Surrogate-model predictions

ML-HSE06 predicts that a Sn–Ni defect pair (Sn_Ge–Ni_i) in Ge has a pairing energy for E_F at midgap (positive if bound) of -0.03 eV.
estimated HSE06 gives a Sr–Fe defect pair (Sr_Hf–Fe_i) in baddeleyite-type HfO2 a pairing energy for Sr_Hf′′ + Fe_i^× → (Sr_Hf–Fe_i)′′ (positive if bound) of 0.35 eV.
ML-predicted HSE06 predicts that a W-on-Mo substitution paired with vanadium in an interstitial position in 2H-MoS2 (P63/mmc) has a pairing energy for neutral pair from neutral constituents (positive if bound) of 0.06 eV.
ML-HSE06 predicts that a Cl–Ni defect pair (Cl_O–Ni_i) in β-Ga2O3 has a pairing energy for Cl_O^• + Ni_i^•• → (Cl_O–Ni_i)^••• (positive if bound) of -0.81 eV.
estimated HSE06 predicts that a N–Na defect pair (N_i–Na_i) in alpha-quartz O2Si (P3221) has a pairing energy for neutral pair from neutral constituents (positive if bound) of 5.21 eV.
surrogate HSE06 predicts that a Be–W defect pair (BeB–WB) in cubic BN has a pairing energy for Be_B′ + W_B′ → (Be_B–W_B)′′ (positive if bound) of -0.35 eV.
ML-estimated HSE06 gives Zr on Ga's site next to interstitial N in wurtzite GaN (P63mc) a pairing energy for Zr_Ga^• + N_i^• → (Zr_Ga–N_i)^•• (positive if bound) of -0.47 eV.
ML-HSE06 predicts that an Y–Zn defect pair (YAl–ZnAl) in theta-Al2O3 has a pairing energy for neutral pair from neutral constituents (positive if bound) of 0.23 eV.
ML-predicted HSE06 gives an Ag–Sc defect pair (AgW–ScW) in tungstenite (S2W) (P63/mmc) a pairing energy for Ag_W′ + Sc_W′ → (Ag_W–Sc_W)′′ (positive if bound) of 0.24 eV.
estimated HSE06 predicts that a Cr–F defect pair (Cr_i–F_i) in OZn has a pairing energy for Cr_i^•• + F_i′ → (Cr_i–F_i)^• (positive if bound) of 1.41 eV.
ML-HSE06 predicts that Ag on Zn's site next to Y on Ga's site in InGaZnO4 (P2/m) (an ordered alloy) has a pairing energy for E_F at midgap (positive if bound) of 0.1 eV.
surrogate HSE06 gives a C–P defect pair (CSc–PO) in cubic O3Sc2 (Ia-3) a pairing energy for C_Sc^• + P_O^••••• → (C_Sc–P_O)^•••••• (positive if bound) of 2.3 eV.
estimated HSE06 predicts that C on Zr's site next to Ta on Zr's site in monoclinic ZrO2 (P21/c) has a pairing energy for C_Zr^• + Ta_Zr^• → (C_Zr–Ta_Zr)^•• (positive if bound) of 0.22 eV.
ML-predicted HSE06 predicts that a B–Pd defect pair (BSi–PdSi) in Si has a pairing energy for neutral pair from neutral constituents (positive if bound) of 0.8 eV.
ML-predicted HSE06 gives a Na–Li defect pair (Na_Ga–Li_i) in AsGa a pairing energy for neutral pair from neutral constituents (positive if bound) of 1.82 eV.
surrogate HSE06 predicts that a C–N defect pair (CSi–NO) in tetragonal HfO4Si (I41/amd) has a pairing energy for C_Si^× + N_O^•• → (C_Si–N_O)^•• (positive if bound) of 2.52 eV.
surrogate HSE06 gives a Cl–K defect pair (Cl_N–K_i) in AlN a pairing energy for Cl_N^× + K_i^• → (Cl_N–K_i)^• (positive if bound) of 0.83 eV.
estimated HSE06 gives Ge on C's site next to Ge on Si's site in 4H-SiC (P63mc) a pairing energy for Ge_C^• + Ge_Si^× → (Ge_C–Ge_Si)^• (positive if bound) of -0.01 eV.
ML-predicted HSE06 predicts that a P–S defect pair (PN–SN) in β-N4Si3 has a pairing energy for P_N^• + S_N^• → (P_N–S_N)^•• (positive if bound) of -0.3 eV.
ML-estimated HSE06 gives a La–La defect pair (LaTi–LaTi) in rutile O2Ti (P42/mnm) a pairing energy for La_Ti′ + La_Ti′ → (La_Ti–La_Ti)′′ (positive if bound) of -0.08 eV.
estimated HSE06 gives a substitutional Mg impurity paired with a substitutional vanadium impurity in diamond (C) a pairing energy for Mg_C′ + vanadium_C^× → (Mg_C–vanadium_C)′ (positive if bound) of 4.29 eV.
ML-predicted HSE06 predicts that Cl on O's site next to Zn on In's site in bixbyite In2O3 (Ia-3) has a pairing energy for neutral pair from neutral constituents (positive if bound) of 2.89 eV.
ML-predicted HSE06 predicts that a Ge–N defect pair (GeGa–NSb) in GaSb has a pairing energy for E_F at midgap (positive if bound) of -0.12 eV.
ML-HSE06 gives Be on Zn's site next to Na on Zn's site in zinc-blende ZnS (F-43m) a pairing energy for E_F at the CBM (positive if bound) of 0.18 eV.